Calculated results with some random noise added

formula, symmetry, system, functional, remark, result
baddeleyite-type HfO2, -, Mg on Hf's site next to Sn on Hf's site, approximate HSE06, -, binding energy (attraction positive) for Mg_Hf(-2) + Sn_Hf(0) → Mg_Hf–Sn_Hf(-2) 0.58 eV
4H-SiC, -, F_i defect and Be substituting for Si side by side, approximate HSE06, Be_Si–F_i can rearrange into a lower defect, energy released by the reaction Be_Si(-1) + F_i(+1) → Be_Si–F_i(0) 2.65 eV
β-Ga2O3, C2/m, Ge_Ga substitutional defect next to the Ca-on-Ga substitution, approximate HSE06, -, binding energy of the neutral pair 4.15 eV
HfZrO4, Pc, "Mg_Hf-Sc_Hf pair, an ordered alloy", approximate HSE06, the host may rearrange around Mg_Hf–Sc_Hf(0); the host may rearrange around Mg_Hf(+1); a lower state of Mg_Hf(+1) may be missing, binding energy (positive if they attract) (Mg_Hf(+1) + Sc_Hf(-1) → Mg_Hf–Sc_Hf(0)) 1.15 eV
wurtzite GaN, -, V_N defect and In on the Ga sublattice side by side, approximate HSE06, -, binding energy (Fermi level at the conduction band's bottom) 0.88 eV